# Output of a DFT surrogate

Li2PuI6 (lithium plutonium iodide) [P-31m] / ML-r²SCAN+rVV10 / effective mass (holes) 1.6 m0
Hg0.375Cd0.625Se/In0.8125Al0.1875As on InAs(001) / ML-HSE06 with spin–orbit coupling (remark: this method failed a lab check) / VBO (Hg0.375Cd0.625Se relative to In0.8125Al0.1875As) -0.4 eV
CoSi2(111) (Fm-3m)/BaHI(001) (P4/nmm) interface / ML-r²SCAN+rVV10 with HSE06 band edges (remark: this method failed a lab check) / barrier height ΦBn 2.3 eV
Ta2Ge (tantalum germanide) [I4/mcm], (1 0 0)-oriented surface / ML-LDA / E_surf 2.7 J m-2